Machine-learning estimates, not calculations

formula	symmetry	system	functional	remark	result
4H-SiC	P63mc	vanadium (V, which isn't a vacancy) on C's site next to a vacancy of Si	surrogate HSE06	shallow levels aren't counted	(+/0) CTL above the VBM 0.85 eV
beta-gallia	-	molybdenum–vacancy defect pair (Mo(Ga)–V(O))	ML-estimated HSE06	shallow levels aren't counted	(4+/3+) CTL above the VBM 1.48 eV
sapphire (aluminium oxide)	-	iron–copper defect pair (Fe(Al)–Cu(i))	surrogate HSE06	-	pairing energy ((Fe(Al)–Cu(i))^{-} from Fe(Al)^{2-} + Cu(i)^{+}, positive = bound) 2 eV
monoclinic hafnium dioxide	-	selenium–tantalum defect pair (Se(O)–Ta(Hf))	ML-predicted HSE06	-	pairing energy (neutral pair from neutral constituents, positive = bound) 0.4 eV